Approximate values from a learned model for known or invented materials.

Compound & Symmetry & Theory & Remark & Result \\
\hline
Ti2Zn5Ga5Co12 & P4332 & ML-r²SCAN & - & spin polarization of the current 24 % \\
Au1 In2 Pt8 & P4/mmm & ML-r²SCAN & - & Debye velocity 1.9 km s⁻¹ \\
As2 Ca2 Cs1 Rb1(111) surface & P4mm & ML-r²SCAN+rVV10 & - & energy of occupied surface states above the valence band maximum 0.20 eV \\
Ba4 Ca1 Te5 & R-3m & ML-r²SCAN+rVV10 & - & c-axis hole mass mh,c 0.7 m₀ \\
Au4 Ga1 Pd3 Sr2 & P-4m2 & ML-r²SCAN & - & bulk modulus B 90 GPa \\
Au4 Co3 Te1 & P4/mmm & ML-r²SCAN & - & Js 0.13 T \\
Al2 Co1 Cu1 Ir2 V2 & P-4m2 & ML-r²SCAN & - & highest spin moment in any atom-centred sphere 1.8 Bohr magnetons \\
AsH4B3O5 & C2/c & ML-r²SCAN shifted to the HSE06 gap & - & direct-transition absorption coefficient α(589 nm) 0 per μm \\
TiCrGa3Pd2O10 & Cmmm & ML-r²SCAN & - & average phonon frequency 375 1/cm \\
Au1 Ga1 Rh5 Sc7 & I4/mmm & ML-r²SCAN & - & ρλ along the worst axis 16 ×10⁻¹⁶ Ω m² \\
C2 Ga1 S1 Sc4 & P-6m2 & ML-r²SCAN & - & net spin moment 0.00 μB per atom \\
Cu3 Nb2 O8(112) surface & P-1 & ML-r²SCAN & - & energy of occupied surface states above the valence band maximum 0.18 eV \\
S1 Sb2 Te2 & R3m & ML-r²SCAN+rVV10 & - & estimated derivative of the smallest direct gap with respect to ln V 3.2 eV \\
Na3LiRuO4 & C2/c & ML-r²SCAN & - & Js 0.00 T \\
Ni1 Sc1 Si3 & Cmmm & ML-r²SCAN & - & bandwidth of hyperbolic dispersion 0.00 eV \\
Ca2 In1 Si3 Sr2 & C2 & ML-r²SCAN & - & vibrational free energy at 50 K 29 meV per atom \\
Ir4 Ni3 Sc8 Sn8 Y6 & P-62m & ML-r²SCAN & - & bulk modulus B 100 GPa \\
Al1 Ga5 Zr4 & P4/m & ML-r²SCAN & - & cohesive energy Ec 4.7 eV/atom \\
B28 Cr7 Rh6 & P6/m & ML-r²SCAN & - & E(lowest non-FM order) − E(FM) -32 meV per magnetic atom \\
Cr1 Ni5 O12 & C2/m & ML-r²SCAN+U+rVV10 & - & zero-point energy 85 meV per atom \\
Ac1 Ge1 N5 Th2 & C2 & ML-DD-r²SCANH with spin-orbit coupling & - & DD-r2SCANH minimum direct gap minus fundamental gap 0.15 eV \\
Fe3 Mn12 Ta5 V10 & F-43m & ML-r²SCAN & - & absorption cross section per unit volume of a small sphere in water from 700 to 1350 nm 3.2 μm²/μm³ \\
Ag3 In2 Zn4 Zr1 & P-4m2 & ML-r²SCAN & - & K/μ 3.4 \\
Au7 Ba4 Ge2 In2 Mg8 Sr1 & C2/m & ML-r²SCAN & - & fraction of daylight transmitted by a 10-nm-thick film 33 % \\
Al9 Ge1 Pt7 Sc1 & P-6 & ML-r²SCAN & probably metallic, and in good metals electrons carry most of the heat & lower limit of lattice thermal conductivity 0.83 W m-1 K-1 \\
Br2 H14 O3 Se15 & C2/c & ML-HSE06 & - & estimated band-gap energy (incl. SOC) 2.4 eV \\
Mo5 Pd6 Pt1 & Cmmm & ML-r²SCAN & - & −ε1/ε2 at 633 nm 0.2 \\
La2Cu4AlSi3 & P-4m2 & ML-r²SCAN & - & mean interband ε″ (800–2500 nm) 23 \\
Ac1 Cd1 I1 O6 & P312 & ML-r²SCAN & - & r²SCAN energy gap without spin-orbit interaction 2.8 eV \\
Mn7Nb10PtN14 & P4/mmm & ML-r²SCAN & - & perceptual lightness L* 77 \\
Ag2 Co1 Sc8 & C2/m & ML-r²SCAN & - & T_ord (mean field) 129 K \\
In0.125Ga0.875As0.125Sb0.875/HgxMg1−xS (x = 0.25) heterojunction, (001) orientation, at the in-plane lattice constant of GaSb & - & ML-HSE06+SOC & - & estimated energy gap of the first layer 0.39 eV \\